Estimates for ideal, clean interfaces

[surrogate r2SCAN+rVV10] LaRh2 (110) [Fd-3m]/HfN (100) [Fm-3m] junction: work of separation = 3.09 J/m²
[surrogate r2SCAN+rVV10] Cu2O (110) [Pn-3m]/ScNiBi (110) [F-43m] junction: work of separation = 2.23 J/m²
[surrogate r2SCAN+rVV10] P63/mmc Tm(0001) on R-3c Cr2O3(01-12) (remark: this method failed a lab check: work of separation): work of separation = 3.47 J/m²
[surrogate r2SCAN+rVV10] TiRe (100) [Pm-3m]/Sr2Ge (100) [Pnma] junction (remark: this method failed a lab check: work of separation): work of separation = 2.07 J/m²
[surrogate r2SCAN+rVV10] Co (0001)/ZnTiO3 (10−14) (ilmenite structure) (remark: this method failed a lab check: a work of adhesion's change between two substrates): work of separation = 1.46 J/m²
[surrogate r2SCAN+rVV10] Be (0001) [P6_3/mmc]/La2O3 (01-11) [P-3m1] junction (remark: this method failed a lab check: work of separation): work of separation = 1.39 J/m²
[surrogate r2SCAN+rVV10] YSe (100) [Fm-3m]/ZrPtGe (001) [Pnma] junction: work of separation = 2.12 J/m²
[surrogate r2SCAN+rVV10] SrNb4O6 (001) [P4/mmm]/CaAg (111) [Cmcm] junction: work of separation = 1.91 J/m²